Estimates for ideal, clean interfaces

With surrogate r2SCAN+rVV10, we obtain for AlAs(100) on CaMg$_{2}$Sb$_{2}$(0001) an interface separation energy of 1.13 J m⁻². Calculations on cubic ZnS(110) on BAs(110) with surrogate r2SCAN+rVV10 yield an interface separation energy of 0.76 J m⁻². With surrogate r2SCAN+rVV10, we obtain for IrO$_{2}$(100) on Pd(111) an interface separation energy of 2.28 J m⁻². Calculations on Pd$_{3}$Sn(100) on Ir(110) with surrogate r2SCAN+rVV10 yield an interface separation energy of 4.19 J m⁻². Calculations on HfRu(100) on Co$_{2}$Al$_{9}$(101) with surrogate r2SCAN+rVV10 yield an interface separation energy of 5 J m⁻². Calculations on Fm-3m ScAs(100) on P6/mmm LaCu2(0001) with surrogate r2SCAN+rVV10 yield an interface separation energy of 1.63 J m⁻². With surrogate r2SCAN+rVV10, we obtain for Au(100) on Zn$_{2}$SnO$_{4}$(001) [spinel (100)] (remark: this method failed a lab check: work of separation) an interface separation energy of 1.32 J m⁻². Calculations on ScPt(110) on Na(100) with surrogate r2SCAN+rVV10 yield an interface separation energy of 0.98 J m⁻².